These calculated values have been blurred a little, so none is exact

Compound & Space group & System & Functional & Result \\
\hline
HfO2 & P21/c & Si migration by the vacancy mechanism, monoclinic, on Hf's site, paired with a vacancy of Hf, charge -4 & approximate HSE06 & activation energy for migration (along [1 -1 -1]) 4.97 eV \\
4H-SiC & - & phosphorus atom occupying a silicon site next to a sulfur atom occupying a carbon site & approximate HSE06 & binding energy of the pair in charge state +3 -1.09 eV \\